CaAl2/CdZnTe2(110) by ML-r²SCAN with HSE06 band edges (remark: this method failed a lab check) => n-type Schottky barrier height 0.24 eV
Rh2Si on ZnO(10-10) by ML-r²SCAN with HSE06 band edges (remark: this method failed a lab check) => n-type Schottky barrier height -0.06 eV